| Crystal | Space group | Functional | Predicted bandgap energy [eV] |
|---|---|---|---|
| KInTa<sub>2</sub>B<sub>4</sub>O<sub>12</sub> | Pc, #7 | ML-HSE06 | 4.1 |
| C<sub>13</sub>H<sub>17</sub>FBr<sub>2</sub>O | P-1, #2 | ML-HSE06 | 4.8 |
| ZrSO<sub>3</sub> | P2<sub>1</sub>/c, #14 | ML-HSE06 | 3.6 |
| FrCs<sub>3</sub>Se<sub>2</sub> | C2/m, #12 | ML-HSE06 | 2.6 |